Estimates, from a fitted model

For each compound: ML-estimated melting point [K]; ML-estimated enthalpy of formation [eV/at.]
Al9Ni2 is 1000 -0.30
CaSeWO6 is 1200 -2.12
Zn3Ga15As12P5 is 1400 -0.45
K3PPdCO3 is 1000 -1.57
Cr2Ge is 1500 -0.12
SbPd3As2 is 1000 -0.43
Al0.5B0.5N (P6_3mc) is 1900 -1.36
V2Cd2Te7 is 960 -0.34
CuH20C14Cl2O2F12 is 360 -0.73
Hf(SeS4)2 (P2_13) is 700 -0.47
CrMo3Se8 is 1400 -0.73
IF2 is 390 -1.20
K2Co2B2O7 is 1300 -2.03
AgMn is 1300 0.02
NdMg6 is 980 -0.09
CdSbF5 is 750 -2.36
CeMn4Ga5 is 1400 -0.35
EuBr3 is 880 -2.03
P2Rb3 is 880 -0.51
Dy2Sb17 is 890 -0.29
Cl2Xe is 300 -0.16
AlAgP2S6 is 930 -0.57
Cs3LaF6 is 1200 -3.49
LaTl2Br5 is 810 -1.59
Y0.5Ho0.5Pd3 is 1900 -0.85
BaNa2Gd2PtF14 is 990 -3.39
KTl is 660 -0.21
CeFeIn4 is 1200 -0.31
V2Cu is 1500 0.04
Cs2ZnPIBr10 is 530 -1.02
Na3LaBr6 is 820 -2.01
Dy3Sb2Ge is 2200 -1.16